Surrogate-model predictions

According to ML-estimated r2SCAN+rVV10, Gd2BiO2 (101) (I4/mmm)/neodymium niobate (010) (C2/c) (remark: this method failed a lab check: work of separation) has a work of separation W_sep of 1.3 J/m2.
According to ML-estimated r2SCAN+rVV10, molybdenum phosphide (10-10) (P-6m2)/tantalum diboride (0001) (P6/mmm) has a work of separation W_sep of 4.35 J/m2.
According to ML-estimated r2SCAN+rVV10, PrPt2 (100) (Fd-3m)/tungsten disilicide (110) (I4/mmm) has a work of separation W_sep of 3.39 J/m2.
At the ML-estimated r2SCAN+rVV10 level, an aluminum (111)/hafnium oxide (110) (polar orthorhombic hafnia structure) stack (remark: this method failed a lab check: a work of adhesion's change between two substrates) shows a work of separation W_sep of 1.38 J/m2.
According to ML-estimated r2SCAN+rVV10, Bi4Se3 (0001) (R-3m)/titanium aluminum carbide 312 (0001) (P6_3/mmc) has a work of separation W_sep of 3.07 J/m2.
At the ML-estimated r2SCAN+rVV10 level, Ti2AlC (0001) (P6_3/mmc)/niobium monoboride (001) (Cmcm) shows a work of separation W_sep of 4.12 J/m2.
According to ML-estimated r2SCAN+rVV10, magnesium diboride (10-11) (P6/mmm)/hafnium triselenide (001) (P2_1/m) (remark: this method failed a lab check: work of separation) has a work of separation W_sep of 1.06 J/m2.
According to ML-estimated r2SCAN+rVV10, Ag3Sn (001) (Pmmn)/InGaO3 (0001) (P6_3/mmc) (remark: this method failed a lab check: work of separation) has a work of separation W_sep of 0.72 J/m2.
According to ML-estimated r2SCAN+rVV10, Nb5Te4 (110) (I4/m)/aluminum niobate (20-1) (C2/m) (remark: this method failed a lab check: work of separation) has a work of separation W_sep of 1.02 J/m2.
At the ML-estimated r2SCAN+rVV10 level, copper monotelluride (001) (Pmmn)/AuZn (100) (Pm-3m) shows a work of separation W_sep of 1.02 J/m2.
According to ML-estimated r2SCAN+rVV10, yttrium phosphate (110) (I4_1/amd)/potassium zinc fluoride (110) (Pm-3m) has a work of separation W_sep of 0.82 J/m2.
According to ML-estimated r2SCAN+rVV10, copper (110) (Fm-3m)/vanadium monoboride (010) (Cmcm) has a work of separation W_sep of 3.92 J/m2.